Estimates for ideal, clean interfaces

Task: estimate the surrogate r2SCAN+rVV10 result for rhombohedral Ga2O3(01-12) on top of HgF2(110).
Answer: work of separation 1.4 J/m²

Task: estimate the surrogate r2SCAN+rVV10 result for hexagonal NbN(10-12) on top of Cs(100).
Answer: work of separation 1 J/m²

Task: estimate the surrogate r2SCAN+rVV10 result for Pm-3m HoHg(100) on Pm-3m ZrRh3(100).
Answer: work of separation 4.2 J/m²

Task: estimate the surrogate r2SCAN+rVV10 result for KDyS2(10-11) on top of SnSe(100) (Pnma).
Answer: work of separation 0.3 J/m²

Task: estimate the surrogate r2SCAN+rVV10 result for Pnnm CrB4(001) on Cmcm BaPd(010).
Answer: work of separation 1.8 J/m²

Q: What does surrogate r2SCAN+rVV10 give for CoAl(110)/brookite-structured TiO2(110) (remark: this method failed a lab check: a work of adhesion's change between two substrates)?
A: The work of separation is 1 J/m².

Task: estimate the surrogate r2SCAN+rVV10 result for Na(100) on top of WO3(001) (remark: this method failed a lab check: work of separation).
Answer: work of separation 2 J/m²

Task: estimate the surrogate r2SCAN+rVV10 result for Sc2O2S(0001) on top of ilmenite-type CaSnO3(01-12).
Answer: work of separation 1.3 J/m²

Q: What does surrogate r2SCAN+rVV10 give for Sr(001)/Ta-terminated tungsten carbide-structured TaN(0001) (remark: this method has passed no lab check, and failed one on pairs that react)?
A: The work of separation is 2.1 J/m².

Task: estimate the surrogate r2SCAN+rVV10 result for ScPt3(100) on top of FePt(001).
Answer: work of separation 5.6 J/m²

Task: estimate the surrogate r2SCAN+rVV10 result for Fe(110) on top of Ni3Si(100).
Answer: work of separation 5.1 J/m²

Task: estimate the surrogate r2SCAN+rVV10 result for Cmcm CaAg(111) on P63/mmc Os(0001).
Answer: work of separation 2.9 J/m²

Q: What does surrogate r2SCAN+rVV10 give for PdTe(10-10) on top of Hf3Al3C5(0001)?
A: The work of separation is 2.1 J/m².

Task: estimate the surrogate r2SCAN+rVV10 result for P63/mmc Cr2AlC(0001) on P4/mbm V3B2(100).
Answer: work of separation 5.4 J/m²

Task: estimate the surrogate r2SCAN+rVV10 result for Fm-3m CaF2(110) on I-42d ZnGeP2(110).
Answer: work of separation 0.7 J/m²

Task: estimate the surrogate r2SCAN+rVV10 result for Nb2C(100) on top of LaTe(100).
Answer: work of separation 1.9 J/m²